# Predictions of a model fitted to DFT for real and hypothetical materials (not calculations)

A (211) slab of GeSeS3 (space group I-42m) was studied in ML-r2SCAN+rVV10, where its surface energy equals 0.2 J/m2.
Sr4ZrO6 (space group R-3c) was studied in ML-r2SCAN+rVV10, where its predicted band gap equals 4.2 eV.
Within ML-HSE06, InPbCuHgTe4 (space group P3m1) is found to have a predicted band gap of 0.1 eV.
Zn0.4375Cd0.5625S0.5625Te0.4375/InP on InAs(001) was studied in ML-HSE06 with spin–orbit coupling (remark: this method failed a lab check), where its electron barrier from the first layer into the second equals -0.3 eV.
Within an ML model of a learned potential, amorphous Ge0.08As0.4S0.52 is found to have a density of 3.1 g/cm³.
Within ML-r2SCAN+rVV10, Mg and Zn on each other's sites in MgZn3Se4 (space group Pmn21) (charge: 0) is found to have an energy to exchange two nearby atoms of 0.0 eV.
Within ML-r2SCAN, amorphous Ge0.23Sb0.36Te0.1S0.31 (remark: a learned potential made the glass) is found to have a static dielectric constant of 27.
Ba6PtO8 (space group Fm-3m) (at a temperature of 300 K) was studied in ML-r2SCAN+rVV10, where its isotopically pure lattice thermal conductivity equals 2.1 W/(m K).
Within ML-r2SCAN+rVV10, a (021) slab of Ce3Tl3Ga2Se9 (space group P2_1) is found to have an ionization energy of 4.3 eV.
orthorhombic CaTiO3(001) with a trigonal Pr2O2S(0001) overlayer was studied in ML-r2SCAN+rVV10 (remark: this method failed a lab check), where its work of separation equals 1.3 J/m².
Within ML-r2SCAN+rVV10, CsMo3S3 (space group P63/m) is found to have a bulk modulus of 40 GPa.
Within ML-r2SCAN+rVV10, Mg/Zn site exchange in ordered Mg0.75Zn0.25S (space group P-43m) (charge: 0) is found to have an energy to exchange two nearby atoms of -0.1 eV.